Neural-network predictions for materials that may not exist.

[ML-r2SCAN] La5Si3C (P63/mcm): lowest free-carrier plasma energy = 1.08 eV
[ML-r2SCAN] Sr-Ir-Pt compound Sr2Ir2Pt (C2/c): lowest free-carrier plasma energy = 1.14 eV
[ML-r2SCAN] Ba6Si6H6Ir3W8 (Cmmm): lowest free-carrier plasma energy = 0.75 eV
[ML-r2SCAN] Ba-Pd-Ga compound Ba8PdGa2 (C2/m): lowest free-carrier plasma energy = 1.18 eV
[ML-r2SCAN] CaTi3Ag3Sn2Pd8 (R3m): lowest free-carrier plasma energy = 2.27 eV
[ML-r2SCAN] Zr-Pt-In compound ZrPt6In6 (Immm): lowest free-carrier plasma energy = 2.53 eV
[ML-r2SCAN] Sr-Mg-Co-Rh compound Sr3Mg2Co9Rh4 (Pmm2): lowest free-carrier plasma energy = 2.04 eV
[ML-r2SCAN] V4Co3Re2PtW (P4/mmm): lowest free-carrier plasma energy = 2.60 eV
[ML-r2SCAN] Y-Co-Ti compound Y3CoTi (Pmmn): lowest free-carrier plasma energy = 1.34 eV
[ML-r2SCAN] Zr2Cr3Fe (Pmma): lowest free-carrier plasma energy = 1.85 eV
[ML-r2SCAN] Mg-Sc-Co-Sn compound Mg5Sc7Co2Sn (Cmmm): lowest free-carrier plasma energy = 1.61 eV
[ML-r2SCAN+rVV10] scandium bismuth selenide (Sc3BiSe2) (P-3m1): lowest free-carrier plasma energy = 2.38 eV